A fitted model's guesses for real and hypothetical materials (not simulated directly).

crystal & space group & method & predicted band gap [eV] \\
\hline
Al₂TeSe₂ & R-3m & ML-GW (G0W0 from HSE06) & 1.25 \\